Machine-learning estimates, not calculations

[ML-predicted r2SCAN+rVV10] Mo3Te4(10-11) deposited on SnTe(100) (remark: this method failed a lab check: work of separation): ideal work of separation = 0.46 J m-2
[ML-predicted r2SCAN+rVV10] Ca(001)/KCl(110) (remark: this method failed a lab check: a work of adhesion's change between two substrates): ideal work of separation = 0.48 J m-2
[ML-predicted r2SCAN+rVV10] NiGe(101) deposited on MoP(10-10): ideal work of separation = 2.46 J m-2
[ML-predicted r2SCAN+rVV10] Sr(111)/Li-terminated LiAlO2(101) (remark: this method failed a lab check: a work of adhesion's change between two substrates): ideal work of separation = 0.57 J m-2
[ML-predicted r2SCAN+rVV10] TiB(210) deposited on CaTe(100) (remark: this method failed a lab check: work of separation): ideal work of separation = 1.29 J m-2
[ML-predicted r2SCAN+rVV10] Ti6Ge5(110) deposited on V(100): ideal work of separation = 4.33 J m-2
[ML-predicted r2SCAN+rVV10] Ca4P2O(110) deposited on Ag2ZnSiS4(010): ideal work of separation = 0.82 J m-2
[ML-predicted r2SCAN+rVV10] P63/mmc Re(10-10) on Fm-3m SrSe(100) (remark: this method failed a lab check: work of separation): ideal work of separation = 1.6 J m-2